Learned estimates of DFT results for possibly hypothetical materials.

Crystal	Space group	Method	Remark	R2SCAN gap with the coupling [eV]
C4H10Cd2O6Zr2	P21/c	ML-r²SCAN + SOC	-	4.30
Cl2K3O6PtRbTe2	Cmc21	ML-r²SCAN + SOC	-	2.56
LiO4Rb2Re	I-4	ML-r²SCAN + SOC	-	1.86
C16H15ClN2O2Se	P-1	ML-r²SCAN + SOC	-	2.21
FrLiS	P4/nmm	ML-r²SCAN + SOC	-	2.83
chromic anhydride (CrO3)	P4/nmm	ML-r²SCAN + SOC	-	1.09
holmium digermanate (Ho2Ge2O7)	P-1	ML-r²SCAN + SOC	4f levels left out	4.23
Cr2Mo2O12W	Pbcn	ML-r²SCAN + SOC	-	2.57